Every entry in this file is a machine-learned estimate of what the listed functional would return, not a calculated or measured result. Some random noise has been added.

Density functional theory with ML-HSE06 puts the binding energy (neutral pair relative to its separate neutral parts, positive if bound) for one S atom in place of a host O atom and the Co_Ga substitutional defect on neighbouring sites in crystalline InGaZnO4, with Ga and Zn ordered in rows at 1.0 eV.
For a single F interstitial next to an interstitial Ag atom in monoclinic HfO2, the binding energy (drop in energy from two distant neutral defects to one neutral pair) expected from ML-HSE06 is 4.26 eV.
Based on ML-HSE06, the defect-pair binding energy for the nearest-neighbour configuration of the O_C substitutional defect and the Cl interstitial in 4H-SiC (remark: all defects neutral) is estimated at 4.7 eV.
With the ML-HSE06 functional, the defect-defect binding energy for the Hf_i defect adjacent to an extra Ti atom between lattice sites in wurtzite AlN (remark: all defects neutral) works out to about 0.43 eV.
For crystalline InGaZnO4, with Ga and Zn ordered in rows containing the Ga vacancy and Sc at an interstitial site as nearest neighbours (remark: all defects neutral), the pairwise binding energy at the ML-HSE06 level of theory is 9.2 eV.
As for the Bi-on-Zn substitution paired with the Ta_Zn substitutional defect at nearest-neighbour distance in zinc-blende ZnS (remark: all defects neutral), the pair binding energy with ML-HSE06 comes out at about 2.0 eV.
